Surrogate-model predictions

{"formula": "R-3c Al2O3(11-23) on Pnma SrCaSi(001)", "xc": "ML-r2SCAN+rVV10", "interface separation energy [J/m^2]": 1.8}
{"formula": "trigonal Ti3O(0001) on hexagonal CuS(0001)", "xc": "ML-r2SCAN+rVV10", "interface separation energy [J/m^2]": 5.1}
{"formula": "Pmmn Cu3Al(001) on Fm-3m Ag(110)", "xc": "ML-r2SCAN+rVV10", "interface separation energy [J/m^2]": 2.6}
{"formula": "face-centered cubic Pt(111) on cubic Laves phase YRh2(111)", "xc": "ML-r2SCAN+rVV10", "interface separation energy [J/m^2]": 4.6}
{"formula": "scheelite ZrGeO4(001) on orthorhombic BaCl2(100)", "xc": "ML-r2SCAN+rVV10", "interface separation energy [J/m^2]": 0.5}
{"formula": "Pnnm PtGe2(010) on Pa-3 MgSe2(100)", "xc": "ML-r2SCAN+rVV10", "remark": "this method failed a lab check: work of separation", "interface separation energy [J/m^2]": 0.7}
{"formula": "P-6m2 ZrTe(10-11) on P63/mcm Nb5N6(0001)", "xc": "ML-r2SCAN+rVV10", "interface separation energy [J/m^2]": 1.7}
{"formula": "P3121 BiPO4(10-10) on F-43m ScPtSb(110)", "xc": "ML-r2SCAN+rVV10", "interface separation energy [J/m^2]": 1.6}
{"formula": "F-43m SiC(110) on Cmcm CaPtO3(110)", "xc": "ML-r2SCAN+rVV10", "interface separation energy [J/m^2]": 3.9}
{"formula": "Fd-3m Ge(110) on C2/c ZnSiO3(110)", "xc": "ML-r2SCAN+rVV10", "interface separation energy [J/m^2]": 1.1}
{"formula": "MgCu2-type ZrW2(110) on α-GaF3(01-12)", "xc": "ML-r2SCAN+rVV10", "remark": "this method failed a lab check: work of separation", "interface separation energy [J/m^2]": 2}
{"formula": "cubic CaTe(100) on trigonal SnS2(0001)", "xc": "ML-r2SCAN+rVV10", "interface separation energy [J/m^2]": 0.3}
{"formula": "hexagonal LaCu2(0001) on cubic TiIr3(111)", "xc": "ML-r2SCAN+rVV10", "interface separation energy [J/m^2]": 3.6}
{"formula": "cubic MnO(100) on sodalite-type Ca4Al6O13(100)", "xc": "ML-r2SCAN+rVV10", "interface separation energy [J/m^2]": 1.3}
{"formula": "trigonal BaZnO2(10-10) on rhombohedral Ag3AsSe3(11-20)", "xc": "ML-r2SCAN+rVV10", "interface separation energy [J/m^2]": 1}
{"formula": "tetragonal PbTiO3(210) on rhombohedral RbLaO2(0001)", "xc": "ML-r2SCAN+rVV10", "interface separation energy [J/m^2]": 0.6}
{"formula": "cubic HfC(100) on trigonal SnS2(0001)", "xc": "ML-r2SCAN+rVV10", "remark": "this method failed a lab check: work of separation", "interface separation energy [J/m^2]": 0.8}
{"formula": "L12 VRh3(110) on orthorhombic Zr2Se(100)", "xc": "ML-r2SCAN+rVV10", "interface separation energy [J/m^2]": 3.1}
{"formula": "tetragonal TaRu(101) on tetragonal NaMgAs(001)", "xc": "ML-r2SCAN+rVV10", "remark": "this method failed a lab check: work of separation", "interface separation energy [J/m^2]": 0.9}
{"formula": "P63/mmc Cr2AlC(10-10) on C2/m Ni3Sn4(001)", "xc": "ML-r2SCAN+rVV10", "interface separation energy [J/m^2]": 1.8}
{"formula": "cubic PrB6(111) on hexagonal Ba4Ta2O9(0001)", "xc": "ML-r2SCAN+rVV10", "remark": "this method failed a lab check: work of separation", "interface separation energy [J/m^2]": 0.6}
{"formula": "cubic LaMg(100) on hexagonal YCuO2(11-22)", "xc": "ML-r2SCAN+rVV10", "remark": "this method failed a lab check: work of separation", "interface separation energy [J/m^2]": 1.9}
{"formula": "face-centered cubic Pt(111) on hexagonal Zr5Al3C(0001)", "xc": "ML-r2SCAN+rVV10", "interface separation energy [J/m^2]": 5}
{"formula": "Pt(001)/Ca-terminated CaSnO3(010) (orthorhombic perovskite type) interface", "xc": "ML-r2SCAN+rVV10", "remark": "this method failed a lab check: a work of adhesion's change between two substrates", "work of interfacial separation per unit area [J/m^2]": 1.6}